Approximate values from a learned model for materials that may not exist

| Compound | Symmetry | System | Functional | Remark | Result |
|---|---|---|---|---|---|
| ZnIrB | P2$_1$/m | - | ML-r²SCAN | - | bulk modulus 209 GPa |
| orthorhombic Cd$_2$GeAs$_4$(100) with a tetragonal YSi$_2$(001) overlayer | - | - | ML-r2SCAN+rVV10 with HSE06 band edges | this method failed a lab check | electron barrier 0.51 eV |
| Hg$_2$Ti$_4$C$_3$ | P-3m1 | - | ML-r²SCAN | - | shear modulus 76 GPa |
| N in Ni at 550 K | - | - | ML-r²SCAN | - | free energy of segregation to grain boundaries -0.87 eV |
| interface of β-Al$_{1.5}$Ga$_{0.5}$O$_3$ with β-Al$_{1.25}$Ga$_{0.75}$O$_3$, coherently strained to (−201)-oriented β-Ga$_2$O$_3$ | - | - | an ML model of a dielectric-dependent hybrid + spin-orbit coupling | this method failed a lab check | electron barrier from the first layer into the second -0.18 eV |
| In$_2$Ca$_3$O$_7$ | P31c | - | ML-r²SCAN | - | predicted band gap 2.24 eV |
| SrSe | Fm-3m | neutral Se vacancy, Se-rich | ML-r2SCAN+rVV10 | - | defect formation energy 5.25 eV |
| Zr$_9$BiTe$_{17}$(11-20) surface | P3m1 | - | ML-r²SCAN | - | work function 4.56 eV |
| PdPb$_2$ on diamond(110) | - | - | ML-r2SCAN with HSE06 band edges | this method failed a lab check | electron barrier 3.97 eV |
| YGeO$_3$ | P-31m | oxygen self-interstitial (O$_{\mathrm{i}}$) | ML-HSE06 | further charges may be stable | transition level above valence band (+1/0) 0.63 eV |
| Cd$_4$Zn$_2$Be$_4$Te$_5$Se$_5$ | C2 | - | ML-r2SCAN+rVV10 | - | mean electron mass 0.178 electron masses |
| Tl(0001) on a NaCl(001) substrate | - | - | ML-r2SCAN+rVV10 with HSE06 band edges | - | electron barrier 2.48 eV |